Surrogate-model predictions for possibly hypothetical materials (not simulated directly)

compound; symmetry; functional; remark; result
amorphous Te51Pb49 oxide; -; ML-r2SCAN+rVV10; a learned potential made the glass; formation energy per atom -1.18 eV/atom
crystalline TiN/a-Al2O3, interfacial oxygen 4.5 nm⁻²; -; ML-r²SCAN; a learned potential made the glass; work of separation with slabs frozen at the interface geometry 4.01 J/m²
ordered Sn0.5Ge0.5S; Cm; ML-HSE06, on the structure from r2SCAN+rVV10; -; ion-clamped dielectric constant from the HSE06 hybrid functional 13.3
amorphous Si34La25Sc23Mg18 oxynitride with 25% N; -; ML-r²SCAN; a learned potential made the glass; formation energy per atom -2.80 eV/atom